Estimates for ideal, clean interfaces

aluminum(111)/molybdenum diboride (01−12)
functional: ML-estimated r²SCAN+rVV10
remark: this method has passed no lab check, and failed one on pairs that react
work of separation: 3 J/m²

Pm-3m PrCd(100) on Fm-3m CdF2(110)
functional: ML-estimated r²SCAN+rVV10
remark: this method failed a lab check: work of separation
work of separation: 2.6 J/m²

F-43m ScNiSb(110) covered by P-4m2 InGaAs2(112) [zincblende (110)]
functional: ML-estimated r²SCAN+rVV10
work of separation: 2 J/m²

P6/mmm LaCu2(10-11) covered by Fm-3m neodymium monoselenide (100)
functional: ML-estimated r²SCAN+rVV10
work of separation: 1.3 J/m²

I-42d silver aluminum telluride (110) covered by Pnma titanium monoboride (001)
functional: ML-estimated r²SCAN+rVV10
remark: this method failed a lab check: work of separation
work of separation: 2.2 J/m²

P63/mmc Hf3Al3C5(0001) on I-42m Cu2CdGeTe4(110)
functional: ML-estimated r²SCAN+rVV10
remark: this method failed a lab check: work of separation
work of separation: 1.6 J/m²

I4/mmm diplatinum silicide (112) covered by Pm-3m scandium trialuminide (110)
functional: ML-estimated r²SCAN+rVV10
work of separation: 3.4 J/m²

Fdd2 Sr3As4(110) on Fm-3m LaP(100)
functional: ML-estimated r²SCAN+rVV10
work of separation: 0.9 J/m²

R-3 La4Ti3O12(01-12) covered by P63/mmc technetium(0001)
functional: ML-estimated r²SCAN+rVV10
remark: this method failed a lab check: work of separation
work of separation: 1.4 J/m²

P43212 yttrium pyrogermanate (001) covered by I4/mmm Ba2ZrS4(001)
functional: ML-estimated r²SCAN+rVV10
work of separation: 0.8 J/m²

R-3m RbNdS2(10-14) covered by R-3m barium hexafluoronickelate(IV) (11-20)
functional: ML-estimated r²SCAN+rVV10
work of separation: 1 J/m²

I41/amd gadolinium vanadate (100) covered by Fm-3m potassium hexachloroplatinate (110)
functional: ML-estimated r²SCAN+rVV10
work of separation: 0.3 J/m²

P-3m1 magnesium chloride (0001) covered by P6/mmm aluminum diboride (0001)
functional: ML-estimated r²SCAN+rVV10
remark: this method failed a lab check: work of separation
work of separation: 0.3 J/m²

R-3m copper aluminum oxide (01-12) covered by Pmn21 Cu3AsS4(110)
functional: ML-estimated r²SCAN+rVV10
work of separation: 0.4 J/m²

P-3m1 calcium magnesium nitride (10-11) covered by P63/mmc palladium monotelluride (10-10)
functional: ML-estimated r²SCAN+rVV10
remark: this method failed a lab check: work of separation
work of separation: 0.7 J/m²

Fm-3m aluminum(111) covered by Cmcm SrSn(001)
functional: ML-estimated r²SCAN+rVV10
work of separation: 1.1 J/m²

R-3m thallium bismuth sulfide (0001) covered by Fm-3m magnesium oxide (100)
functional: ML-estimated r²SCAN+rVV10
work of separation: 0.2 J/m²

F-43m aluminum phosphide (100) covered by Fm-3m gold(100)
functional: ML-estimated r²SCAN+rVV10
remark: this method failed a lab check: work of separation
work of separation: 1.8 J/m²

Fm-3m ErSb(100) on P4/mmm MnPt(001)
functional: ML-estimated r²SCAN+rVV10
work of separation: 2.4 J/m²

R-3 manganese titanate (01-12) covered by R-3c Al6Ge5(10-11)
functional: ML-estimated r²SCAN+rVV10
work of separation: 1.6 J/m²

lanthanum(001)/corundum-structured gallium oxide (0001)
functional: ML-estimated r²SCAN+rVV10
remark: this method failed a lab check: a work of adhesion's change between two substrates
work of separation: 2.7 J/m²

Pm-3m MgAu(110) covered by P63/mmc lanthanum(0001)
functional: ML-estimated r²SCAN+rVV10
work of separation: 2 J/m²

P42/n Hf3Ge(100) covered by Pm-3m HoMg(110)
functional: ML-estimated r²SCAN+rVV10
work of separation: 2.7 J/m²

P63/mmc molybdenum ditelluride (0001) covered by P4/mmm BaNb7O9(001)
functional: ML-estimated r²SCAN+rVV10
remark: this method failed a lab check: work of separation
work of separation: 0.7 J/m²

I4/mmm Pt2Si(101) on Fm-3m Pt(111)
functional: ML-estimated r²SCAN+rVV10
work of separation: 3.2 J/m²

Pnma ZrPtGe(100) on P21/m HfS3(001)
functional: ML-estimated r²SCAN+rVV10
remark: this method failed a lab check: work of separation
work of separation: 2.8 J/m²

P2/c indium tantalate (110) covered by Fm-3m lanthanum(100)
functional: ML-estimated r²SCAN+rVV10
remark: this method failed a lab check: work of separation
work of separation: 3 J/m²

Fm-3m rhodium(100) covered by Im-3m chromium(110)
functional: ML-estimated r²SCAN+rVV10
work of separation: 5.6 J/m²

F-43m boron phosphide (111)B covered by P-3m1 Ho2O2Se(0001)
functional: ML-estimated r²SCAN+rVV10
work of separation: 1.2 J/m²

Imma zinc orthostannate (010) [spinel (110)] covered by Pm-3m YbPd(110)
functional: ML-estimated r²SCAN+rVV10
remark: this method failed a lab check: work of separation
work of separation: 3.2 J/m²

R-3m RbDyO2(0001) covered by P-3m1 magnesium antimonide (0001)
functional: ML-estimated r²SCAN+rVV10
work of separation: 0.3 J/m²

C2/m Nb2Se(100) covered by Im-3m iron(110)
functional: ML-estimated r²SCAN+rVV10
work of separation: 3.1 J/m²